| Compound | Method | Remark | Work of separation per unit area [J m⁻²] |
|---|---|---|---|
| Cmm2 V2MoO8(010) on I4/mmm WSi2(110) | ML-r²SCAN+rVV10 | this method failed a lab check | 2.18 |
| I41/amd Sn(101)/Fm-3m Rh2P(111) interface | ML-r²SCAN+rVV10 | this method failed a lab check | 2.27 |
| Fd-3m Co3O4(100)/P63/mcm Y5Si3(0001) interface | ML-r²SCAN+rVV10 | this method failed a lab check | 5.00 |
| Fd-3m Bi2Ru2O7(111)/Pc Ag2ZnSiS4(010) interface | ML-r²SCAN+rVV10 | this method failed a lab check | 0.92 |
| R-3m RbErO2(0001) on P21/c Ba2HfO4(010) | ML-r²SCAN+rVV10 | this method failed a lab check | 0.54 |
| C2/m Hf2Te(100)/Fm-3m La(110) interface | ML-r²SCAN+rVV10 | this method failed a lab check | 1.76 |
| Pm-3m CsCl(110) on P42/mnm MgF2(110) | ML-r²SCAN+rVV10 | this method failed a lab check | 0.40 |
| I4/mcm FeSn2(110)/P63mc AlN(10-10) interface | ML-r²SCAN+rVV10 | this method failed a lab check | 1.65 |
| C2/m Pt3Si(11-1)/P4/nmm LaCuOSe(100) interface | ML-r²SCAN+rVV10 | this method failed a lab check | 1.53 |
| Fm-3m Al(111)/I41/amd BaCu2O2(001) interface, fit 2 | ML-r²SCAN+rVV10 | this method failed a lab check | 1.53 |
| Fm-3m NaBr(100)/Pbcn Rh2S3(100) interface | ML-r²SCAN+rVV10 | this method failed a lab check | 0.51 |
| C2/m TaAs2(20-1)/Fm-3m BaSe(100) interface | ML-r²SCAN+rVV10 | this method failed a lab check | 0.58 |
| P63/mmc Zr2N2S(0001)/Fd-3m Si(111) interface | ML-r²SCAN+rVV10 | this method failed a lab check | 1.92 |
| R-3m KYS2(0001) on F-43m GaN(110) | ML-r²SCAN+rVV10 | this method failed a lab check | 0.32 |
| P4/mmm TlAlF4(001)/P-3m1 MgCl2(0001) interface | ML-r²SCAN+rVV10 | this method failed a lab check | 0.16 |
| P4132 Ta3Al2C(100)/Pmc21 AlGaN2(010) [wurtzite (10-10)] interface | ML-r²SCAN+rVV10 | this method failed a lab check | 3.06 |
| R-3m KLaO2(10-11) on Pm-3n V3Ge(100) | ML-r²SCAN+rVV10 | this method failed a lab check | 1.67 |
| Pm-3m VIr3(100)/P6/mmm YSi2(10-10) interface | ML-r²SCAN+rVV10 | this method failed a lab check | 5.55 |
| Fm-3m Al(110)/P-3m1 SrZn2P2(0001) interface | ML-r²SCAN+rVV10 | this method failed a lab check | 1.11 |
| P63/mmc Dy(0001) on Pm-3m BaSnO3(100) | ML-r²SCAN+rVV10 | this method failed a lab check | 4.23 |
| P-3m1 TiTe2(0001)/Fm-3m CaF2(111) interface | ML-r²SCAN+rVV10 | this method failed a lab check | 0.24 |
| P42/m La2Pd2O5(100)/P-31m CaSb2O6(10-12) interface | ML-r²SCAN+rVV10 | this method failed a lab check | 1.47 |
| Fm-3m LaS(100) on F-43m SiC(100) | ML-r²SCAN+rVV10 | this method failed a lab check | 3.06 |
| Cmc21 K2S3(110) on R-3m ScAlCO(01-12) | ML-r²SCAN+rVV10 | this method failed a lab check | 0.60 |
| I4/mmm In(110)/P3121 Te(10-10) interface | ML-r²SCAN+rVV10 | this method failed a lab check | 0.67 |
| P63mc GaN(10-10)/Pnma GdScO3(100) interface | ML-r²SCAN+rVV10 | this method failed a lab check | 2.05 |
| P4132 Mo3Al2C(110)/Pnma SrHfO3(001) interface | ML-r²SCAN+rVV10 | this method failed a lab check | 2.06 |
| R-3m NaYS2(10-14)/P63/m Si3N4(0001) interface | ML-r²SCAN+rVV10 | this method failed a lab check | 1.59 |
| Pmmn Ag3Sn(100)/P63/m Ti3Se4(10-10) interface | ML-r²SCAN+rVV10 | this method failed a lab check | 1.19 |
| P63/mmc Ti(10-10)/P-421m BaSe3(100) interface | ML-r²SCAN+rVV10 | this method failed a lab check | 4.05 |
| P6422 TaSi2(0001) on R-3m RbYS2(10-11) | ML-r²SCAN+rVV10 | this method failed a lab check | 0.74 |
| Pm-3m TmIn3(100)/P212121 GeF2(011) interface | ML-r²SCAN+rVV10 | this method failed a lab check | 1.33 |